Estimates, from a fitted model

Table. ML-estimated formation enthalpy per atom [eV/at.].
Ru2FGe -0.77
AsH8N4Cl [Pbcn] -0.19
Ag3SbS4 -0.17
La2NBr3 -2.2
K4MgH6 -0.32
NaNdO2 -3.0
Nb2Ge11 [Pm-3] -0.16
Sr4TePd2O11 -2.0
samarium digermanate (Sm2Ge2O7) -2.9
N7Cl5 0.34
TaC2 -0.33
ErMg2Ni -0.26
Nb0.66Ta0.34S2 -1.2
Ce3HfAs3O14 -2.8
Cs0.78Rb0.22SnI3 [Pnma] -1.0
NaScH2CO5 -2.1
Rb2Se6Te3 -0.44
Cu3O2 -0.65
Cs2KLaBr6 [Fm-3m] -2.2
Ca2YCo3O7 -2.4
Sr3Sc4O9 -3.6
PdRuSeS2 -0.46
Sm4MnNi -0.16
NaH3TeO5 -1.3
Yb2Te2Se2O13 -1.8
NiO3 [I4/mcm] -0.44
TiSi16 -0.05
Cu2AgMn 0.02
GaV0.8P3.2O8 -2.2
BiS0.9Se0.1I [Pnma] -0.40
K4WO5 [I4/m] -2.1
tellurium(IV) bromide (TeBr4) -0.39